{"compound": "ScAg2Ga", "space_group": "Fm-3m", "system": "(111) surface", "method": "ML-r2SCAN", "surface energy [J/m²]": 1.27}
{"compound": "TbNi6Ge4", "space_group": "P-6m2", "method": "ML-r2SCAN", "shear modulus [GPa]": 61}
{"compound": "amorphous Co0.73Cr0.06B0.21", "method": "ML-r2SCAN", "remark": "a learned potential made the glass", "density [g/cm³]": 8.20}
{"compound": "Cu2PdO4", "space_group": "P4122", "system": "(110) surface", "method": "ML-r2SCAN", "ionization potential [eV]": 5.78}
{"compound": "Mn-doped Au at 600 K", "method": "ML-r2SCAN", "free energy of segregation to grain boundaries [eV]": -0.05}
{"compound": "CaIrZnSn", "space_group": "Amm2", "method": "ML-r2SCAN", "formation energy [eV per atom]": -0.50}
{"compound": "YCu2Se3", "space_group": "C2/m", "system": "(100) surface", "method": "ML-r²SCAN+rVV10", "work function [eV]": 5.53}
{"compound": "Dy5Sc6Ir5Rh10Au4", "space_group": "R3m", "method": "ML-r2SCAN", "remark": "4f levels left out", "predicted band gap [eV]": 0.00}
{"compound": "BP (001) contacted by LaS", "method": "ML-r2SCAN", "interface energy [J/m²]": 0.87}
{"compound": "amorphous Al0.78H0.22 (2.191 g/cc)", "method": "ML-r2SCAN", "remark": "a learned potential made the glass", "static dielectric constant": 14.7}
{"compound": "Ag2InGaS4", "space_group": "I-4", "system": "Cr on Ga's site, in the growth that favours it most", "method": "ML-r²SCAN with HSE06 band edges", "remark": "further charges may be stable", "formation energy with Fermi level in mid gap [eV]": 1.20}
{"compound": "Ni2Pt3Cu", "space_group": "P4/mmm", "method": "ML-r2SCAN", "plasma frequency [eV]": 6.44}
{"compound": "Sr4Zn6O19", "space_group": "I23", "method": "ML-r2SCAN", "shear modulus [GPa]": 32.8}
{"compound": "Cd2GeTe4", "space_group": "P-3m1", "system": "(10-12) surface", "method": "ML-r²SCAN+rVV10", "work function [eV]": 5.14}
{"compound": "crystalline TaAlNi2/amorphous HfSiO4 interface", "method": "ML-r2SCAN", "remark": "a learned potential made the glass", "unrelaxed work of separation [J/m²]": 1.81}
{"compound": "La2Bi", "space_group": "I4/mmm", "method": "ML-r2SCAN", "shear modulus [GPa]": 25.5}
{"compound": "InZrSe2S", "space_group": "P-3m1", "method": "ML-r2SCAN", "bulk modulus [GPa]": 24.7}
{"compound": "NaPtAlO4", "space_group": "Imma", "system": "(110) surface", "method": "ML-r2SCAN", "ionization potential [eV]": 5.02}
{"compound": "O-terminated diamond (100) contacted by V3B2", "method": "ML-r2SCAN", "interface energy [J/m²]": -3.39}
{"compound": "La3Se4 on BP(110)", "method": "ML-r2SCAN", "interface energy [J/m²]": 1.55}
{"compound": "C12H10N2O4S", "space_group": "P-1", "system": "(010) surface", "method": "ML-r²SCAN+rVV10", "ionization potential [eV]": 5.60}
{"compound": "1L HfSe2 supported on IrTe2", "method": "ML-r²SCAN+rVV10", "unrelaxed work of separation [J/m²]": 0.28}
{"compound": "Cs2Rb4SnGeBi6Au2", "space_group": "P-1", "system": "(010) surface", "method": "ML-r²SCAN+rVV10", "ionization potential [eV]": 2.78}
{"compound": "IrO2 (100) with a TiAl (101) overlayer", "method": "ML-r²SCAN+rVV10", "remark": "this method failed a lab check", "work of separation [J/m²]": 5.62}
{"compound": "Hf6Be2B8CN", "space_group": "I4/m", "method": "ML-r2SCAN", "resistivity at 300 K [μΩ cm]": 15.4}
{"compound": "Hf4SeS", "space_group": "P-6m2", "method": "ML-HSE06", "predicted band gap [eV]": 0.00}
{"compound": "Pbcn V2C(010) on Pnnm CaBr2(110)", "method": "ML-r²SCAN+rVV10", "remark": "this method failed a lab check", "work of separation [J/m²]": 0.86}
{"compound": "Cs2SrTe2", "space_group": "Ibam", "method": "ML-r2SCAN", "mean electron effective mass [electron masses]": 0.33}
{"compound": "MgSe", "space_group": "P63mc", "system": "Se migration by the interstitial mechanism, path: the easiest", "method": "ML-r²SCAN+rVV10 on a learned potential's paths", "migration barrier [eV]": 0.43}
{"compound": "Zn3MoN4", "space_group": "Pbca", "system": "interstitial N", "method": "ML-HSE06", "remark": "further charges may be stable", "transition level above valence band (0/-1) [eV]": 2.14}
{"compound": "Fm-3m Pt(111) on Fm-3m SrF2(111)", "method": "ML-r²SCAN+rVV10 with HSE06 band edges", "remark": "this method failed a lab check", "electron barrier [eV]": 4.48}
{"compound": "CrSb14Zr15", "space_group": "P-62m", "method": "ML-r2SCAN", "formation energy [eV per atom]": -0.77}